Values estimated by a neural network for known or invented materials (not first-principles results).

[an ML model of the study of adsorption in HSE06+D4 (starting from r2SCAN's structures)] Ba2Mg3MnPt(0001) (P6_3/mmc): adsorption energy of HCOO by HSE06+D4 = -3.42 eV
[ML-HSE06+D3] Ag2GeMgSSe3 (Cm): estimated band gap = 1.43 eV
[an ML model of a learned potential] a-Si0.83Y0.11Ti0.06O1.01N0.62: density = 2.98 g/cm³
[ML-r2SCAN] Ba6Y4Cd3Ge10 (I4/mmm), (114) surface: adsorption energy of CO by r2SCAN = -1.48 eV
[ML-HSE06] Bi2NiO6Zr (P2_1/c): estimated band gap = 3.81 eV
[ML-r2SCAN] Ba2Os(001) (Pnma): work function = 2.21 eV
[ML-HSE06 on a learned potential's paths] BaGa4O7 (C2/c), migration of the Ba vacancy, ion charge: 2, path: the easiest: migration barrier = 2.93 eV
[ML-r2SCAN] Cr9Ti2Zn (P4/mmm), neutral vacant Zn site (Va(Zn)), in the zinc-rich limit: formation energy = 2.30 eV
[ML-r2SCAN] (Ba,Ac)O_x-inserted amorphous SiO2/HfO2 (inserted cations: 75% Ba, 25% Ac) (remark: a learned potential made the glass; this method failed a lab check; the HfO2 is largely crystalline): threshold shift = -1.189 V
[ML-r2SCAN+rVV10 with HSE06 band edges] trigonal SrZn2As2(0001)/sulvanite-type Cu3VSe4(110) interface: valence offset (film less substrate) = 0.60 eV
[ML-HSE06+D3] Cu2GeMgSTe3 (Cm): estimated band gap = 1.01 eV
[ML-r2SCAN with HSE06 band edges] BiCoHf (F-43m), vacant Hf site (Va(Hf)) (remark: further charges may be stable): transition level above valence band (0/-1) = 0.47 eV
[ML-HSE06] CuGaHg2Te4 (P1): electronic permittivity = 11.1
[ML-r2SCAN] Ge4Pt3SnSr2Zn2 (P4/mmm): plasma frequency = 4.61 eV
[ML-HSE06] F2OTe(10-1) (P2_1), from the bulk band edges: ionization energy = 8.48 eV
[ML-r2SCAN+rVV10] C7H14INS2Sn (P-1): mean electron effective mass = 2.9 m_e
[ML-r2SCAN+rVV10 with HSE06 band edges] tetragonal SnO2(101)/monoclinic HfZrO4(102) [ferroelectric hafnia (210)] interface: valence offset (film less substrate) = -0.15 eV
[ML-r2SCAN+U] BaCrO8Se2 (R-3): mean electron effective mass = 6.2 m_e
[ML-r2SCAN] F8Na2SrZr (Cmmm): hole mass = 9.9 m_e
[ML-r2SCAN+U] MnO8Ti3 (Cmmm): shear modulus = 123 GPa
[ML-r2SCAN+rVV10] GaTe3V2(11-20) (P3m1): work function = 4.58 eV
[ML-r2SCAN+rVV10] Cmcm FeAl6(001) on F-43m AlAs(110) (remark: this method failed a lab check): work of separation = 1.27 J/m²
[ML-r2SCAN+rVV10 with HSE06 band edges] cubic ScPdSb(100)/orthorhombic BaPdS2(110) interface: valence offset (film less substrate) = 1.32 eV
[ML-r2SCAN+rVV10] Ac2CeRb3Se6 (C2/m) (remark: without LO-TO splitting): highest zone-center phonon frequency = 162 cm-1